Surrogate-model predictions for real and hypothetical materials.

Calculations on the cubic lead selenide (100)/hexagonal lanthanum fluoride selenide (0001) interface with ML-r2SCAN+rVV10 with HSE06 band edges yield a valence band offset ΔE_v (positive if lower in LaSeF) of 0.76 eV.